orthorhombic hafnium monoboride in Cmcm, orthorhombic, neutral B-site vacancy, B-rich conditions
functional: ML-r²SCAN
defect formation enthalpy ΔHf: 2.73 eV